Values estimated by a neural network

Ca$_{2}$HgMn in Amm2 by ML-r2SCAN -> ε$_{2}$^inter(1.25 eV) 23.0
Au$_{4}$Ca$_{2}$Li$_{3}$ in Fmmm by ML-r2SCAN -> ε$_{2}$^inter(1.25 eV) 24.1
Fe$_{7}$Mo$_{4}$Nb$_{2}$Os$_{3}$Sn in P-3m1 by ML-r2SCAN -> ε$_{2}$^inter(1.25 eV) 46.2
Bi$_{2}$La$_{2}$Zn$_{3}$ in C2/m by ML-r2SCAN -> ε$_{2}$^inter(1.25 eV) 24.3
Al$_{2}$MgTa$_{6}$Zn$_{9}$ in P4mm by ML-r2SCAN -> ε$_{2}$^inter(1.25 eV) 27.1
LaTi2Pt9 in P4/mmm by ML-r2SCAN -> ε$_{2}$^inter(1.25 eV) 33.1
CaCuGe in I4/mmm by ML-r2SCAN -> ε$_{2}$^inter(1.25 eV) 13.4
Co$_{4}$LaSb$_{12}$ in C2/c by ML-r2SCAN -> ε$_{2}$^inter(1.25 eV) 23.1
SrCaSn4 in P-3m1 by ML-r2SCAN -> ε$_{2}$^inter(1.25 eV) 12.2
MgSb$_{2}$ in Cmcm by ML-r2SCAN+rVV10 -> ε$_{2}$^inter(1.25 eV) 30.0
Ca4PtZn in P2 by ML-r2SCAN -> ε$_{2}$^inter(1.25 eV) 23.6
Ag$_{3}$PtRe$_{2}$ in Pc by ML-r2SCAN -> ε$_{2}$^inter(1.25 eV) 39.1
C$_{2}$Hf$_{2}$NTa in P6$_{3}$/mmc by ML-r2SCAN -> ε$_{2}$^inter(1.25 eV) 32.4
Ba$_{3}$In$_{11}$PdSiZr in P1 by ML-r2SCAN -> ε$_{2}$^inter(1.25 eV) 37.6
Sc3Mn2Ru in P4/mmm by ML-r2SCAN -> ε$_{2}$^inter(1.25 eV) 22.3
Hf$_{11}$N$_{14}$NbY in P2/m by ML-r2SCAN -> ε$_{2}$^inter(1.25 eV) 18.6